Ta2Si in contact with SiGe (110) | ML-r²SCAN with HSE06 band edges (remark: this method failed a lab check) | hole injection barrier: 0.5 eV
Ca3Cu3Ir2Au (C2221) | ML-r2SCAN | reflectivity (633 nm): 55 %
BaPd2Si2 (C2/m) | ML-r2SCAN | reflectivity (633 nm): 49 %
ScIrAs2 (R-3m) | ML-r2SCAN | reflectance trough wavelength: 502 nm
SrIrBa2 (Cmcm) | ML-r²SCAN+rVV10 | volume-normalized absorption cross section of a small nanosphere in water (700–1350 nm): 8.2 μm²/μm³
Mg2Al21Fe17 (C2/m) | ML-r2SCAN | ħω_p,min: 1.5 eV
LiMgSi2O6 (C2/c) | ML-r²SCAN+U | zero-point energy: 89 meV/atom
Hf2AuRh9 (P4/mmm) | ML-r2SCAN | estimated band gap in the presence of spin-orbit coupling: 0.0 eV
Dy2Pt2In (P-3m1) | ML-r2SCAN | stiffness coefficient c33: 154 GPa
BaCoS2 (P21/m) | ML-r²SCAN shifted to the HSE06 gap | photovoltaic efficiency limit of a 0.5 μm film from direct optical transitions: 16 %
Th2Mg2V3P2O16 (P21/c) | ML-r²SCAN+U | magnon bandwidth W: 22 meV
LaPt2Si (P63/mmc) | ML-r2SCAN | opaque-surface solar absorptance α_sol: 43 %